## (131)-oriented orthorhombic DyMgB4 surface (Cmmm)
ML-r2SCAN results
vacuum work function: 3.7 eV